# A fitted model's guesses for known or invented materials (not first-principles results)

Q: What does an ML model of a learned potential give for amorphous Al59Ta36Ti5 oxide?
A: The mass density (ρ) is 4.97 g/cm³.

Q: What does an ML model of a learned potential give for S53Sb26Te21 glass?
A: The mass density (ρ) is 4.37 g/cm³.

Task: estimate the ML model of a learned potential result for Si46Ge35Sb19 glass.
Answer: mass density (ρ) 4.52 g/cm³

Task: estimate the ML model of a learned potential result for Al2O3-MgO-SiO2 glass (37.3 mol% MgO and 13.4 mol% SiO2, balance Al2O3).
Answer: mass density (ρ) 2.82 g/cm³